Machine-learning estimates for known or invented materials (not first-principles results):

When the monoclinic La₄YON₄ (100) surface in C2/m, no. 12 is calculated with ML-RPBE, the RPBE adsorption energy of H is -0.52 eV.